1. Ca4MgSi2N6 [Fddd], Li-on-Ca substitution (LiCa), in the growth regime where the defect forms most readily: ML-r²SCAN with HSE06 band edges (remark: further charges may be stable) formation energy with Fermi level in mid gap 0.54 eV
2. BeCdPb6Se8 [R-3m]: ML-HSE electronic permittivity 12.4
3. Hf2RhRu (0001) [P312]: ML-r²SCAN work function 4.03 eV
4. C16H16F4O4 [P-1]: ML-r²SCAN+rVV10 estimated band gap 3.75 eV